# ML estimates

ML-DFT-r2SCAN gives MgOs4Sc5 (P4/m) a predicted band gap of 0.00 eV.
ML-r2SCAN+rVV10 predicts that Dy(10-10) (P6_3/mmc) on Sr2In2O5(100) (Ima2) (remark: this method failed a lab check) has a work of separation of 4.49 J/m².
ML-DFT-r2SCAN gives gadolinium chromate(V) (I4_122) a mean linear thermal expansion at 300 K of 4.7 ppm/K.
ML-DFT-r2SCAN gives Cd6Pt5HfBr36 (C2) a shear modulus of 5.9 GPa.
ML-DFT-r2SCAN predicts that a Zn3Ta gate electrode on amorphous SiO2 (remark: a learned potential made the glass) has a unrelaxed work of separation of 0.28 J/m².
ML-DFT-r2SCAN predicts that a NbHf3 gate electrode on amorphous Al2O3 (remark: a learned potential made the glass) has a unrelaxed work of separation of 3.89 J/m².
ML-DFT-r2SCAN gives Ag3HfSn (P4/nmm) a shear modulus of 32.3 GPa.
ML-r2SCAN+rVV10 gives (H3O)4HfWF12 (C2/m) a shear modulus of 10.1 GPa.
ML-DFT-r2SCAN predicts that AgGeLa3S7 (10-10) (P6_3) has an ionization energy of 5.59 eV.
an ML model of a dielectric-dependent hybrid + SOC gives the YInO3–BaSnO3 heterointerface on BaHf0.25Sn0.75O3(001) (remark: this method failed a lab check) an electron barrier from the first layer into the second of -2.08 eV.
ML-r2SCAN+rVV10 predicts that amorphous Hf0.59Nb0.32Pb0.09O0.95N0.75 (remark: a learned potential made the glass) has a Young's modulus of 137 GPa.
ML-r2SCAN with HSE06's shift gives amorphous Si21Sb25Te54 (at.%) (remark: a learned potential made the glass; this method failed a lab check) a predicted Tauc gap of 0.88 eV.
ML-r2SCAN+U+rVV10 predicts that O9Sc2Si3 (0 1 0) (Cc) has an ionization energy of 7.43 eV.
ML-r2SCAN+rVV10 predicts that amorphous La53Bi42Si5 oxide (remark: a learned potential made the glass) has a density of 6.97 g/cm³.
ML-DFT-r2SCAN predicts that a Ru3Ta gate electrode on amorphous SiO2 (remark: a learned potential made the glass; this method failed a lab check) has an effective work function of 4.23 eV.
ML-r2SCAN+rVV10 predicts that Al2S2Te (0 1 0) (Cc) has an ionization energy of 5.90 eV.